A fitted model's guesses for real and hypothetical materials (not first-principles results)

When Cd deposited on BeTe(110) is calculated with ML-DFT-r2SCAN, the interface energy is 0.26 J/m².

When HfPd<sub>3</sub> deposited on AlP(001) is calculated with ML-DFT-r2SCAN, the interface energy is 1.15 J/m².

When Ru deposited on F-terminated diamond(111) is calculated with ML-DFT-r2SCAN, the interface energy is -2.40 J/m².

We ran ML-DFT-r2SCAN on NbPt<sub>2</sub> deposited on Si(111) and found that its interface energy is -0.13 J/m².

When PdBi<sub>2</sub> deposited on 4H-SiC(0001) is calculated with ML-DFT-r2SCAN, the interface energy is 1.45 J/m².

When Hf<sub>5</sub>Sn<sub>3</sub> deposited on diamond(001) is calculated with ML-DFT-r2SCAN, the interface energy is 3.24 J/m².

When Hf2Si on AlGaN2(0001) is calculated with ML-DFT-r2SCAN, the interface energy is -0.63 J/m².

When Ti5Ge3 on InP(001) is calculated with ML-DFT-r2SCAN, the interface energy is -0.04 J/m².

We ran ML-DFT-r2SCAN on CuGa<sub>2</sub> deposited on β-Ga<sub>2</sub>O<sub>3</sub>(100) and found that its interface energy is 1.33 J/m².

We ran ML-DFT-r2SCAN on YZn<sub>12</sub> deposited on InGaP<sub>2</sub>(001) and found that its interface energy is 0.43 J/m².

We ran ML-DFT-r2SCAN on CaAl2 on ZnO(10-10) and found that its interface energy is -3.87 J/m².

We ran ML-DFT-r2SCAN on Mo<sub>3</sub>Ga deposited on BeTe(001) and found that its interface energy is 1.70 J/m².

We ran ML-DFT-r2SCAN on La<sub>2</sub>Sn<sub>5</sub> deposited on AlN(0001) and found that its interface energy is 1.37 J/m².

When V2Ga5 on AlGaSb2(001) is calculated with ML-DFT-r2SCAN, the interface energy is 1.10 J/m².

We ran ML-DFT-r2SCAN on ErSb deposited on Si(001) and found that its interface energy is 1.07 J/m².

When ScSi deposited on diamond(001) is calculated with ML-DFT-r2SCAN, the interface energy is 3.27 J/m².

When Zr<sub>2</sub>Ni deposited on InGaAs<sub>2</sub>(001) is calculated with ML-DFT-r2SCAN, the interface energy is -0.62 J/m².

We ran ML-DFT-r2SCAN on ScSe deposited on GaN(0001) and found that its interface energy is -0.25 J/m².

When Ta<sub>5</sub>B<sub>6</sub> deposited on InGaAs<sub>2</sub>(110) is calculated with ML-DFT-r2SCAN, the interface energy is 1.72 J/m².

We ran ML-DFT-r2SCAN on TiRu on Ga2AsSb(110) and found that its interface energy is 0.97 J/m².

When TaRh<sub>3</sub> deposited on GaP(001) is calculated with ML-DFT-r2SCAN, the interface energy is 0.41 J/m².

We ran ML-DFT-r2SCAN on Gd<sub>3</sub>Si<sub>5</sub> deposited on Ge(111) and found that its interface energy is -0.25 J/m².

When VRh<sub>3</sub> deposited on In<sub>2</sub>AsP(110) is calculated with ML-DFT-r2SCAN, the interface energy is 0.36 J/m².

We ran ML-DFT-r2SCAN on Hf<sub>5</sub>Ga<sub>3</sub> deposited on c-BN(001) and found that its interface energy is 3.00 J/m².